Please note that all values here are machine-learned estimates of the indicated method's results, not actual calculations or measurements. Some random noise has been added.

Density functional theory with surrogate HSE06 puts the binding energy (positive if they attract) (between neutral defects) for the platinum-platinum pair (Pt_Si–Pt_i) in zinc blende SiGe (ordered arrangement of the alloy atoms) at 1.8 eV.
When interstitial Al next to interstitial Al in diamond cubic Si (Fd-3m) is treated with surrogate HSE06, the pairing energy (positive if bound) for neutral pair from neutral constituents is about 0.7 eV.
For diamond cubic Si (Fd-3m) containing one scandium atom in an interstitial position attached to the As2V complex (remark: all defects neutral), we find the surrogate HSE06 binding energy of the added interstitial to be 3.1 eV.
The best-site segregation energy that surrogate r2SCAN assigns to Ti3Au on silicon (100) with the Ta_i defect at the interface (remark: an idealized interface) is -3.00 eV.
In this work, the relaxed work of separation (impurity left on the energetically preferred surface) for N-terminated tantalum nitride (0001) (tungsten carbide type) coated with copper (001), with 6.7 atoms of boron per square nanometre at the boundary (remark: not checked against measurements) at the surrogate r2SCAN level is 1.5 J/m^2.
For the total binding energy (fully separated minus clustered, neutral charge states throughout) of the dopant-decorated vacancy Be2MgV in diamond cubic silicon, surrogate HSE06 yields 5.0 eV.
In the case of bismuth at a site normally held by Ge at the interface that germanium (100) forms with palladium (remark: an idealized interface), the bulk-to-interface segregation energy from surrogate r2SCAN is -1.4 eV.
For the gold-sodium pair (Au_Si–Na_Si) in diamond cubic Si (#227), we find the surrogate HSE06 pair binding energy for neutral defects (energy released on pairing) to be 1.6 eV.
Turning to rhodium (111)/gallium oxide (010) (β-gallia type) with a sheet density of 8.0e14 chlorine atoms per cm² between film and substrate (remark: not checked against measurements), the surrogate r2SCAN interfacial work of separation amounts to 0.1 J/m^2.
At the surrogate HSE06 level, the binding energy Eb (neutral defects, isolated defects minus complex) for a vacancy complexed with an interstitial copper atom (v_{Ge}–Cu_{i}) in Ge is 2.7 eV.
In the surrogate HSE06 description of a pair made of a Hf interstitial defect and a Zr interstitial defect in Ge, the pairing energy for neutral pair from neutral constituents (positive = bound) is 1.6 eV.
According to surrogate HSE06, the binding energy for neutral defects (energy released on pairing) for interstitial N adjacent to a substitutional Ru impurity at the Sr site (Nᵢ–Ru_Sr) in tetragonal SrTiO₃ equals 4.3 eV.
The relaxed work of separation for the silver (111)/rock salt-structured titanium nitride (001) boundary decorated with carbon at a dose of 5.1e14 cm^-2 (remark: this method has passed no lab check, and failed one on pairs that react), according to surrogate r²SCAN+rVV10, is 1.7 J/m^2.
The table lists the surrogate HSE06 association energy (positive means attraction) for neutral defects for La on In's site next to interstitial Zr in bixbyite In2O3 (Ia-3) as about -0.15 eV.
The value we adopt for the surrogate HSE06 binding energy (positive if they attract) (between neutral defects) of F at the As position next to the Zn interstitial in gallium arsenide is 2.21 eV.
If you need the segregation energy (final minus initial energy as the dopant leaves the semiconductor interior for the best interface site) for the Zr_i defect at an interface site in the Nb3In/silicon (111) stack (remark: an idealized interface), surrogate r2SCAN gives about -3.1 eV.
